Machine-learning estimates, not calculations

| Formula | Functional | Remark | Work of separation [J/m²] |
|---|---|---|---|
| YSi(111) (Cmcm) on SnO₂(100) (P4₂/mnm) | ML-predicted r2SCAN+rVV10 | this method failed a lab check: work of separation | 2.2 |
| NbIr₃(100) (Pm3̄m) on Ti₈C₅(011̄2) (R3̄m) | ML-predicted r2SCAN+rVV10 | - | 4.7 |
| Mo₂C(111) (Pbcn) on Zr(101̄1) (P6₃/mmc) | ML-predicted r2SCAN+rVV10 | - | 4.5 |
| Pt(110) (Fm3̄m) on RbHoSe₂(101̄4) (R3̄m) | ML-predicted r2SCAN+rVV10 | this method failed a lab check: work of separation | 1.7 |
| Zr₉S₂(101) (I4₁/amd) on Pb(110) (Fm3̄m) | ML-predicted r2SCAN+rVV10 | - | 2.4 |
| TiO₂(110) (P4₂/mnm) on CeO₂(111) (Fm3̄m) | ML-predicted r2SCAN+rVV10 | - | 1 |
| interface between La(111) and rock salt-structured TaC(001) | ML-predicted r2SCAN+rVV10 | this method has passed no lab check, and failed one on pairs that react | 2.5 |
| interface between Fe(110) and Mn5Si3-structured Ti₅Si₃(101̄0) | ML-predicted r2SCAN+rVV10 | this method has passed no lab check, and failed one on pairs that react | 4.5 |
| Th(111) (Fm3̄m) on ScAuSn(110) (F4̄3m) | ML-predicted r2SCAN+rVV10 | this method failed a lab check: work of separation | 2.6 |
| CdS(0001)A (P6₃mc) on GaAs(111)B (F4̄3m) | ML-predicted r2SCAN+rVV10 | - | 1.5 |
| Pbcn CaNb2O6(100) on Pm-3m TlBr(110) | ML-predicted r2SCAN+rVV10 | - | 0.9 |
| interface between W(110) and X1 oxyorthosilicate-structured La₂SiO₅(100) | ML-predicted r2SCAN+rVV10 | this method failed a lab check: a work of adhesion's change between two substrates | 1.4 |
| VB(010) (Cmcm) on NbAs(101) (I4₁md) | ML-predicted r2SCAN+rVV10 | - | 3.9 |
| Pd(110) (Fm3̄m) on GaSb(110) (F4̄3m) | ML-predicted r2SCAN+rVV10 | this method failed a lab check: work of separation | 2.9 |
| MoTe₂(001) (P2₁/m) on BaAg₅(112̄1) (P6/mmm) | ML-predicted r2SCAN+rVV10 | - | 0.9 |
| Ag₃Sn(100) (Pmmn) on Rb₂PtS₂(001) (Immm) | ML-predicted r2SCAN+rVV10 | this method failed a lab check: work of separation | 0.4 |